Rough figures, taken from calculations and perturbed at random

The +1 state of P(N) diffusing via V(N) in GaN (P63mc) (wurtzite) was studied in approximate r2SCAN, where its migration enthalpy (in all three dimensions) equals 4.59 eV.
Within approximate HSE06, the N_As-V_As pair with charge +1 in zinc-blende GaAs is found to have a hopping barrier for long-range diffusion (in all three dimensions) of 2.74 eV.
Pd migration by the interstitial mechanism in Ga2O3 (C2/m) (β-phase, charge 0) was studied in approximate HSE06, where its migration enthalpy (along [0 1 0]) equals 0.8 eV.
Interstitial Mn atoms in the +1 charge state in GaSb (zinc-blende, unpaired electrons: 4) was studied in approximate HSE06, where its migration energy (in all three dimensions) equals 0.93 eV.